Neural-network predictions

HfSi on AlN(0001)
functional: ML-r2SCAN with HSE06 band edges
remark: this method failed a lab check
Schottky barrier height for electrons: 2.54 eV

weberite-type Ag2Te2O7
functional: ML-r2SCAN meta-GGA
optical dielectric constant calculated with r2SCAN: 5.64

Ag3Au5S4 in R-3, #148
functional: ML-HSE06 hybrid DFT
high-frequency dielectric constant ε_∞: 7.87

In in I4/mmm, #139, isolated Ge impurity
functional: ML-r2SCAN meta-GGA
solution energy E_sol (elemental solute reference): 0.75 eV

NbCr2C2 in Cmcm, #63
functional: ML-r2SCAN meta-GGA
formation enthalpy: -0.16 eV atom⁻¹

MoN in contact with ZnSe(001)
functional: ML-r2SCAN meta-GGA
interfacial energy: -2.19 J m⁻²

Sr6Nb2O11 in P1, #1
functional: ML-r2SCAN+rVV10
effective mass of a hole (m*_h): 9.8 m0

C17H14O7 in P-1, #2, N(C)
functional: ML-r2SCAN with HSE06 band edges
remark: further charges may be stable
(0/−1) level relative to the valence band maximum: 2.21 eV

(011) Rb2Be3Sn2S8 surface in P21/c, #14
functional: ML-r2SCAN+rVV10
ionization potential: 5.30 eV

(11-2) Hg3PaS2Cl6 surface in C2/m, #12
functional: ML-r2SCAN+rVV10
surface formation energy: 0.29 J m⁻²

AlxGa1−xN (x = 0.1875)/In0.3125Al0.25Ga0.4375N interface, strained to GaN (0001)
functional: ML-HSE06 + spin-orbit coupling
remark: this method failed a lab check
CBM of In0.3125Al0.25Ga0.4375N relative to Al0.1875Ga0.8125N: -0.77 eV

Bi-II, isolated Mn impurity
functional: ML-r2SCAN+rVV10
solution energy E_sol (elemental solute reference): 0.73 eV

Al0.25Ga0.75As0.8125P0.1875/AlAs1−xPx (x = 0.3125) interface, strained to InAs (001)
functional: ML-HSE06 + spin-orbit coupling
remark: this method failed a lab check
CBM of AlAs0.6875P0.3125 relative to Al0.25Ga0.75As0.8125P0.1875: 0.12 eV

BL PdS2
functional: ML-r2SCAN+rVV10
remark: this method failed a lab check
work of separation: 0.400 J m⁻²

Tl in contact with c-BN(110)
functional: ML-r2SCAN meta-GGA
interfacial energy: 3.49 J m⁻²

amorphous Al56Zn31Nb13 oxide
functional: ML-r2SCAN+rVV10
remark: a learned potential made the glass
modulus of elasticity in tension: 121 GPa

AuRhSe4 in P2/m, #10, at 300 K
functional: ML-r2SCAN meta-GGA
κ_L (isotopically pure): 17.2 W m⁻¹ K⁻¹

glassy Si0.86La0.14O1.31N0.414
functional: an ML model of a learned potential
mass density ρ_m: 3.10 g/cm^3

ordered ZrSe0.5S1.5 in C2/m, #12, As(Se)
functional: ML-HSE06 hybrid DFT
remark: further charges may be stable
(+1/0) level relative to the valence band maximum: 0.36 eV

CsY2LiSe4 in Cmcm
functional: ML-HSE06 hybrid DFT
predicted band gap E_g: 2.45 eV

BaCaAs in I4/mmm, #139
functional: ML-r2SCAN meta-GGA
remark: without LO-TO splitting
top zone-centre optical mode: 201 cm-1

LiAgCHfO4 in P2/m, Pr on Ag's site
functional: an ML model of the study of a defect (r2SCAN, against HSE06's band edges)
remark: further charges may be stable
E_form (mid-gap Fermi level, growth conditions favoring the defect): 4.57 eV

CuFeS2 in P-62m, #189, at 300 K
functional: ML-r2SCAN+rVV10
κ_L (isotopically pure): 5.3 W m⁻¹ K⁻¹

La3AcTi4O14 in R-3m, #166
functional: ML-r2SCAN meta-GGA
electron effective mass: 1.68 m0